Properties predicted by machine learning for possibly hypothetical materials:

1. monoclinic ordered K0.2Na0.8Cl(201) surface (space group C2/m, #12): ML-r²SCAN ionization potential 6.69 eV